ML-r2SCAN meta-GGA gives dysprosium oxide (Ia-3) a G-modulus of 67 GPa.
ML-r2SCAN meta-GGA gives La3Tb3YPdRu4O20 (P212121) a G-modulus of 67 GPa.
ML-r²SCAN+rVV10 predicts that Sn3Mg2Ca6Rb2Te15 (P42/n) has a G-modulus of 14.5 GPa.
ML-r2SCAN meta-GGA predicts that CaGeRhO6 (Pca21) has a G-modulus of 63 GPa.
ML-r2SCAN meta-GGA gives InGaSe3 (indium gallium selenide) (P61) a G-modulus of 17.2 GPa.
ML-r2SCAN meta-GGA gives Rb(H2SO4)(HSO4) (I-43m) a G-modulus of 7.4 GPa.
ML-r2SCAN meta-GGA predicts that silver thioarsenite (P213) has a G-modulus of 8.9 GPa.
ML-r2SCAN meta-GGA gives Y3MgHf (Cmcm) a G-modulus of 30.1 GPa.